ML-r2SCAN shifted to the HSE06 gap gives Y2KO4 [I41/a] a direct optical absorption coefficient α at λ = 589 nm of 0.1 per μm.

ML-r2SCAN+rVV10 shifted to the HSE06 gap predicts that B14BrH9N2 [No. 4] has a direct optical absorption coefficient α at λ = 589 nm of 0.0 per μm.

ML-r2SCAN shifted to the HSE06 gap gives CsUNbO6 [P21/c] a direct optical absorption coefficient α at λ = 589 nm of 0.0 per μm.

ML-r2SCAN+U shifted to the HSE06 gap gives C8Hf4MgO24Ti3 [No. 128] a direct optical absorption coefficient α at λ = 589 nm of 0.0 per μm.

ML-r2SCAN+rVV10 shifted to the HSE06 gap gives Ba2F2Se [No. 139] a direct optical absorption coefficient α at λ = 589 nm of 0.0 per μm.

ML-r2SCAN shifted to the HSE06 gap predicts that Ag2H6NaRb3 [No. 164] has a direct optical absorption coefficient α at λ = 589 nm of 0.0 per μm.

ML-r2SCAN+rVV10 shifted to the HSE06 gap predicts that Sr3Re2S3O19 [P21/m] has a direct optical absorption coefficient α at λ = 589 nm of 0.0 per μm.

ML-r2SCAN shifted to the HSE06 gap gives BaO24P6Sn4 [No. 148] a direct optical absorption coefficient α at λ = 589 nm of 0.0 per μm.

ML-r2SCAN shifted to the HSE06 gap predicts that Ca3Tl6B15I3O44 [P1] has a direct optical absorption coefficient α at λ = 589 nm of 0.0 per μm.

ML-r2SCAN+rVV10 shifted to the HSE06 gap gives AsS4Sc [No. 2] a direct optical absorption coefficient α at λ = 589 nm of 0.0 per μm.

ML-r2SCAN+rVV10 shifted to the HSE06 gap predicts that As2P3S5Y5 [No. 1] has a direct optical absorption coefficient α at λ = 589 nm of 6.7 per μm.

ML-r2SCAN shifted to the HSE06 gap gives HfTi2Ni4Sb4 [I-42m] a direct optical absorption coefficient α at λ = 589 nm of 55.4 per μm.

ML-r2SCAN+rVV10 shifted to the HSE06 gap gives SrMgSiS4 [P21/m] a direct optical absorption coefficient α at λ = 589 nm of 0.0 per μm.

ML-r2SCAN shifted to the HSE06 gap predicts that F6LaSc [No. 84] has a direct optical absorption coefficient α at λ = 589 nm of 0.0 per μm.

ML-r2SCAN+rVV10 shifted to the HSE06 gap gives Br4Cs2Pb [No. 55] a direct optical absorption coefficient α at λ = 589 nm of 0.0 per μm.

ML-r2SCAN shifted to the HSE06 gap predicts that F6GaTa [No. 206] has a direct optical absorption coefficient α at λ = 589 nm of 0.0 per μm.

ML-r2SCAN+U shifted to the HSE06 gap gives O10SiSr2TiV2 [No. 9] a direct optical absorption coefficient α at λ = 589 nm of 0.0 per μm.

ML-r2SCAN+rVV10 shifted to the HSE06 gap gives Tl2(RbF2)F [Immm] a direct optical absorption coefficient α at λ = 589 nm of 0.0 per μm.

ML-r2SCAN+rVV10 shifted to the HSE06 gap gives C30F26N4Ni3O10 [No. 2] a direct optical absorption coefficient α at λ = 589 nm of 0.0 per μm.

ML-r2SCAN+rVV10 shifted to the HSE06 gap predicts that Al3F7Se [No. 156] has a direct optical absorption coefficient α at λ = 589 nm of 0.0 per μm.

ML-r2SCAN+rVV10 shifted to the HSE06 gap predicts that Zn2ReH2C2N6 [No. 25] has a direct optical absorption coefficient α at λ = 589 nm of 0.0 per μm.

ML-r2SCAN+rVV10 shifted to the HSE06 gap predicts that C16H16CuN4O8 [No. 2] has a direct optical absorption coefficient α at λ = 589 nm of 0.0 per μm.

ML-r2SCAN+rVV10 shifted to the HSE06 gap gives As4S15Sr9 [No. 160] a direct optical absorption coefficient α at λ = 589 nm of 0.0 per μm.

ML-r2SCAN+rVV10 shifted to the HSE06 gap gives Ac4Br3I9 [No. 160] a direct optical absorption coefficient α at λ = 589 nm of 0.0 per μm.